ML-r2SCAN+rVV10 gives ZrCoGe2 (zirconium cobalt germanide) (Cmcm, #63) an estimated band gap of 0.00 eV.
ML-r2SCAN+rVV10 predicts that the (100) NbTaO4F2 surface (Pmmn, #59) (from the bulk band edges) has an ionisation energy of 8.76 eV.
ML-r2SCAN+rVV10 gives amorphous 68Nb2O5·32B2O3 (remark: a learned potential made the glass) a volumetric mass density of 3.65 g/cm3.
ML-RPBE gives the (11-1) Bi2Sc4AsSe surface (P2/m, #10) a RPBE-calculated nitrogen adsorption energy ΔE_N* of 0.30 eV.
ML-r2SCAN+rVV10 gives the CoSi2(110)/Bi2Te3 monolayer contact an energy per unit area to separate the interface into unrelaxed slabs of 1.11 J m⁻².
ML-r2SCAN+rVV10 predicts that Y3Sn (R-3m) has a shear modulus of 30.9 GPa.
ML-DFT (r2SCAN) predicts that Rh3BrCl2F6 (P-1, #2) has a r2SCAN high-frequency relative permittivity of 4.81.
ML-r2SCAN+rVV10 predicts that amorphous 81.6TiO2·6.7Ta2O5·5Al2O3·6.7ZrO2 (remark: a learned potential made the glass) has a volumetric mass density of 4.61 g/cm3.
ML-DFT (r2SCAN) predicts that CaPd6PtSb3 (calcium palladium platinum antimonide) (P-6m2, #187) has a ΔHf of -0.57 eV/atom.
ML-hybrid DFT (HSE06) gives Si_i in SrMgSi (strontium magnesium silicide) (Pnma, #62) (remark: further charges may be stable) an ε(+1/0) − Ev of 0.25 eV.
ML-r2SCAN with HSE06 band edges predicts that 4H-SiC(000-1) contacted by ZrGa (remark: this method failed a lab check) has an Ec − EF at the interface of 1.82 eV.
ML-r2SCAN+rVV10 predicts that amorphous 56.9Al2O3·15.5B2O3·27.6CaO (remark: a learned potential made the glass) has an energy of formation from the elements of -3.14 eV/atom.